ML estimates for possibly hypothetical materials

When InPt2Tl in Pmmn is calculated with ML-r2SCAN, the mean linear thermal expansion at 300 K is 12.9 ppm/K.
When NbC2 in P6222 is calculated with ML-r2SCAN, quasi-harmonic to first order, the mean linear thermal expansion at 300 K by r2SCAN is 5.2 10⁻⁶/K.
When MnP2 in Pa-3 is calculated with ML-r2SCAN, the mean linear thermal expansion at 300 K is 9.8 ppm/K.
We ran ML-r2SCAN, quasi-harmonic to first order on Ge2MnO6 in P4_2/mnm and found that its mean linear thermal expansion at 300 K by r2SCAN is 4.9 10⁻⁶/K.
We ran ML-r2SCAN on Ba4Ca6Zn2Ga2O15 in P321 and found that its mean linear thermal expansion at 300 K is 11.9 ppm/K.
We ran ML-r2SCAN, quasi-harmonic to first order on Co2Mg2NiO6Sn in P6_3mc and found that its mean linear thermal expansion at 300 K by r2SCAN is 7.3 10⁻⁶/K.
When YInO3 in P-1 is calculated with ML-r2SCAN, the mean linear thermal expansion at 300 K is 5.7 ppm/K.
When MnPZr in Pnma is calculated with ML-r2SCAN, the mean linear thermal expansion at 300 K is 9.4 ppm/K.
We ran ML-r2SCAN+rVV10, quasi-harmonic to first order on AsKPS6Sc in P-1 and found that its mean linear thermal expansion at 300 K by r2SCAN is 21.0 10⁻⁶/K.
We ran ML-r2SCAN on Al3Co4Ge in Pmmm and found that its mean linear thermal expansion at 300 K is 10.3 ppm/K.
We ran ML-r2SCAN, quasi-harmonic to first order on HfN3Ta in Pnma and found that its mean linear thermal expansion at 300 K by r2SCAN is 8.2 10⁻⁶/K.
When BaLa2Zn6Ge6 in P4/mmm is calculated with ML-r2SCAN, the mean linear thermal expansion at 300 K is 16.7 ppm/K.
When CGaMn2 in P6_3/mmc is calculated with ML-r2SCAN, the mean linear thermal expansion at 300 K is 10.8 ppm/K.
When Ge2O5Sr in Pbam is calculated with ML-r2SCAN, quasi-harmonic to first order, the mean linear thermal expansion at 300 K by r2SCAN is 7.3 10⁻⁶/K.
We ran ML-r2SCAN, quasi-harmonic to first order on AsCo2EuSb in P1 and found that its mean linear thermal expansion at 300 K by r2SCAN is 13.3 10⁻⁶/K.
When Nb4Zn3 in I4/mmm is calculated with ML-r2SCAN+rVV10, quasi-harmonic to first order, the mean linear thermal expansion at 300 K by r2SCAN is 9.0 10⁻⁶/K.
We ran ML-r2SCAN, quasi-harmonic to first order on Nb3O16TaY4 in P1 and found that its mean linear thermal expansion at 300 K by r2SCAN is 8.9 10⁻⁶/K.
We ran ML-r2SCAN, quasi-harmonic to first order on FeNi14TaW8 in P4/mmm and found that its mean linear thermal expansion at 300 K by r2SCAN is 7.6 10⁻⁶/K.
When Ga3LiRh in Cmcm is calculated with ML-r2SCAN+rVV10, quasi-harmonic to first order, the mean linear thermal expansion at 300 K by r2SCAN is 15.7 10⁻⁶/K.
When IrNi4Ti in C2/m is calculated with ML-r2SCAN, quasi-harmonic to first order, the mean linear thermal expansion at 300 K by r2SCAN is 9.4 10⁻⁶/K.
When O4ScTa in Cmmm is calculated with ML-r2SCAN, quasi-harmonic to first order, the mean linear thermal expansion at 300 K by r2SCAN is 4.2 10⁻⁶/K.
We ran ML-r2SCAN, quasi-harmonic to first order on Hf4Li5MnN6 in P-1 and found that its mean linear thermal expansion at 300 K by r2SCAN is 11.8 10⁻⁶/K.
When BCd3O7P in Cm is calculated with ML-r2SCAN, the mean linear thermal expansion at 300 K is 7.5 ppm/K.
We ran ML-r2SCAN, quasi-harmonic to first order on Ba2P3 in P2_1/c and found that its mean linear thermal expansion at 300 K by r2SCAN is 14.1 10⁻⁶/K.